Calculated results with some random noise added

approximate HSE06 gives C on O's site next to C on O's site in β-Ga2O3 a binding energy (positive if they attract) (C_O(0) + C_O(+1) → C_O–C_O(+1)) of 3.27 eV.

approximate HSE06 predicts that the La_Hf-P_Si pair in hafnon, HfSiO4 has a binding energy of the complex formed via La_Hf(-1) + P_Si(+1) → La_Hf–P_Si(0) of 0.46 eV.

approximate r2SCAN gives migration of interstitial Br in YOF (space group R-3m) (rhombohedral, charge +1) a migration energy (in all three dimensions) of 1.45 eV.

approximate HSE06 predicts that Zr on Hf's site next to a vacancy of Hf in monoclinic HfO2 (space group P21/c) (remark: the host may rearrange around Zr_Hf–v_Hf(+1); a lower state of Zr_Hf–v_Hf(+1) may be missing; v_Hf(+1) can rearrange into a lower defect; the host may rearrange around v_Hf(+1); a lower state of v_Hf(+1) may be missing) has a binding energy (positive if they attract) (Zr_Hf(0) + v_Hf(+1) → Zr_Hf–v_Hf(+1)) of 0.15 eV.

approximate HSE06 gives As occupying one N site adjacent to an interstitial N atom in wurtzite GaN (remark: As_N–N_i(+3) has rearranged away from the named sites) a position of the +3/+1 level above the VBM of 2.14 eV.

approximate r2SCAN predicts that interstitial Mg diffusion in Al2O3 (space group C2/m) (θ-phase, charge +2) has a long-range migration barrier (along [0 1 0]) of 0.45 eV.

approximate r2SCAN predicts that Pt migration by the interstitial mechanism in InP (space group F-43m) (zinc-blende, charge +1, unpaired electrons: 1) has a hopping barrier for long-range diffusion (in all three dimensions) of 0.61 eV.

approximate HSE06 predicts that the As_C-Sn_C complex in diamond (remark: As_C–Sn_C(0) may not be converged) has a charge-neutral pair binding energy of -2.42 eV.

approximate HSE06 predicts that a complex of the C interstitial and the Al-on-Si substitution at nearest-neighbour separation in 4H-SiC (space group P63mc) has a binding energy (attraction positive) for Al_Si(-1) + C_i(+2) → Al_Si–C_i(+1) of 1.29 eV.

approximate HSE06 predicts that a vacancy on the O sublattice and the O monovacancy on neighbouring sites in zincite (ZnO) has a (+2/0) level measured from the valence band maximum of 1.48 eV.

approximate HSE06 predicts that Cr on interstitial sites in charge state +2 in zinc-blende ZnSe (unpaired electrons: 4) has a migration barrier (in all three dimensions) of 0.58 eV.

approximate HSE06 predicts that the Hf monovacancy with an extra H atom between lattice sites as its nearest neighbour in HfZrO4 (space group Pc) (an ordered alloy) (remark: v_Hf can rearrange into a lower defect) has a binding energy (positive if they attract) (v_Hf(-4) + H_i(+1) → v_Hf–H_i(-3)) of 2.17 eV.